Calculated results with some random noise added

[approximate HSE06] monoclinic ZrO2, gallium on the zirconium site beside calcium replacing a zirconium atom (remark: the host may rearrange around Ca_Zr–Ga_Zr(-1); the host may rearrange around Ca_Zr(0)): binding energy associated with Ca_Zr(0) + Ga_Zr(-1) → Ca_Zr–Ga_Zr(-1) = 0.33 eV